The numbers that follow are not calculations or measurements: all are machine-learned estimates of what the specified method would give. Some random noise has been added.

In the ML-r2SCAN description of the YGe/Si(111) heterointerface hosting the vanadium interstitial (remark: an idealized interface), the dopant segregation energy (best interface site relative to the semiconductor interior, negative if the interface is preferred) is -1.3 eV.
The table lists the ML-HSE06 pairing energy (isolated neutral defects minus neutral pair, positive if bound) for a single Pd atom replacing Zr in the first coordination shell of one Ta atom in place of a host Hf atom in Hf0.5Zr0.5O2 in hafnia's polar orthorhombic form, with Hf and Zr in alternate (001) planes as 4.3 eV.
ML-HSE06 neutral-pair binding energy (positive when the pair is more stable than its separate neutral parts) for a defect pair in SiGe with the vanadium interstitial next to B occupying one Ge site: about 1.3 eV.
ML-HSE06 capture energy (drop in energy on adding one neutral interstitial to the neutral cluster) for the defect in Si made by adding an interstitial Ru atom to a vacancy whose nearest neighbours include one Ga: 3.9 eV.
Density functional theory with ML-r2SCAN puts the interfacial dopant segregation energy for an interstitial F atom at the interface that Si(001) forms with Ti (remark: an idealized interface) at about -1.7 eV.
We report the ML-r2SCAN best-site segregation energy (interface minus semiconductor interior) for P occupying one Si site placed at the amorphous Y2O3-on-Si(001) interface (remark: an idealized interface; a learned potential made the glass) as about -0.6 eV.
Within ML-HSE06, the pair stabilization energy (energy saved by combining two neutral defects into a neutral complex) for a defect pair in WSe2 (P63/mmc) with a single Au interstitial next to the Pd-on-W substitution comes to about 1.3 eV.
Property: neutral binding energy (referenced to the two isolated neutral defects, positive if pairing is favoured); system: a pair of adjacent defects in SiGe, ordered as zinc blende (the real alloy is random) comprising substitutional Y on the Si site and interstitial Na; ML-HSE06 value: 1.91 eV.
ML-HSE06 puts the neutral binding energy (referenced to the two isolated neutral defects, positive if pairing is favoured) for a single Al atom replacing W and an adsorbed Co atom side by side in monolayer WSe2 at 3.4 eV.
In the ML-HSE06 description of polar orthorhombic HfO2 with B on the Hf sublattice sitting right next to substitutional C on the O site, the neutral-state binding energy is 1.8 eV.
System: the TiN(001)/M′-fergusonite-type YTaO4(010) boundary decorated with 2.5 atoms/nm² of O (remark: not checked against measurements); functional: ML-r2SCAN; separation energy per unit area (after relaxation, impurity kept on the side that minimizes the energy): about 0.90 J/m².
We consider an overlayer of Ag(001) on HfSi(111) (FeB structure) with 2.1 atoms/nm² of S at the buried interface (remark: this method has passed no lab check, and failed one on pairs that react), for which the ML-r2SCAN+rVV10 work of separation (relaxed, with the impurity staying on whichever surface gives the lower energy) is about 1.6 J/m².
The ML-HSE06 defect-pair binding energy for the Mn_Mg substitutional defect in the first coordination shell of the Br_O substitutional defect in rock-salt MgO (remark: all defects neutral) is about 1.7 eV.
